Estimates from a network trained on simulations for known or invented materials (not first-principles results).

[ML-r2SCAN+rVV10] Pb(PF6)F (P1): estimated energy gap = 6.2 eV
[ML-r2SCAN+rVV10] amorphous Si58Cr29Hf13 oxide (remark: a learned potential made the glass): formation energy relative to the pure elements = -2.8 eV atom⁻¹
[ML-r2SCAN+rVV10 with HSE06 band edges] Pd (001) bonded to Cu2O (111): Φ_Bn = 1.2 eV
[ML-r2SCANh] Gd2CaO4 (C2/m): static k value = 18
[ML-PBEsol] CaGa3InThN6 (P1): high-frequency dielectric constant = 7.0
[ML-r2SCAN] Nb2In2RuAu (P2/c): shear modulus μ = 45 GPa
[ML-r2SCAN with HSE06 band edges] cadmium germanium phosphide (CdGeP2) (I-42d), Sb_Ge defect, Δμ at the growth limit of lowest defect ΔH_f (remark: further charges may be stable): formation energy (E_F = E_g/2) = 1.1 eV
[ML-r2SCAN] Be3In–HfO2 interface (remark: a learned potential made the glass): unrelaxed interfacial separation energy per unit area = 2.6 J m⁻²
[an ML model of a dielectric-dependent hybrid + SOC] SrTiO3/K0.5Na0.5SbO3 interface, strained to SrTiO3 (001) (remark: this method failed a lab check): VBO (first layer − the second layer) = 0.9 eV
[ML-r2SCAN+U] KCoTaO4 (C2), (100) facet: ionization energy = 3.0 eV
[ML-r2SCAN+rVV10 with HSE06 band edges] monolayer WSe2 on Fe(110) (remark: this method failed a lab check): Φ_Bn = 0.8 eV
[ML-r2SCAN] stack with Mo oxide between amorphous SiO2 and amorphous HfO2 at a coverage of 3.6×10¹⁴ cations/cm² (remark: a learned potential made the glass; this method failed a lab check; the HfO2 is largely crystalline): shift in threshold voltage = -0.25 V
[ML-r2SCAN] LaWN3 (C2/c), at 300 K: κ_L (isotopically pure) = 4 W m-1 K-1
[an ML model of a dielectric-dependent hybrid + SOC] KTa0.25Nb0.75O3/Sr0.5Pb0.5ZrO3 interface, strained to Sr0.5Ca0.5HfO3 (001) (remark: this method failed a lab check): VBO (first layer − the second layer) = -0.8 eV
[ML-r2SCAN+rVV10] AgIn2AsS2 (P2): electron band mass = 0.09 m_0
[ML-RPBE] La2Ag4Zn5 (Fmmm), (010) surface: ΔE_OH* (RPBE) = -1.7 eV